Crystal, Symmetry, System, Functional, Remark, Result
a-Si16.4Al14.5Mg7.3O61.8, -, -, ML-r2SCAN+rVV10, a learned potential made the glass, density 2.72 g/cm³
BaGaB4O8(OH)·H2O, P-1, -, ML-r2SCAN, -, electron effective mass 0.57 m_e
K3SmSb2, Ibam, (010) surface, ML-r2SCAN+rVV10, 4f levels left out, ionization potential 2.66 eV
tetragonal Sr3La2GdPd3, No. 123, -, ML-r2SCAN, -, shear modulus 15.1 GPa
hexagonal Hf2GaN, No. 194, -, ML-PBEsol with spin–orbit coupling, -, resistivity at 300 K 22.8 μΩ cm
orthorhombic Co3OF5, No. 31, -, ML-r2SCAN+U, -, electron effective mass 25.1 m_e
copper, -, isolated Te impurity, ML-r2SCAN, -, heat of solution from its element 1.29 eV
orthorhombic Hf5Sc15Zn8Ga20, No. 65, -, ML-r2SCAN, -, formation energy -0.58 eV/atom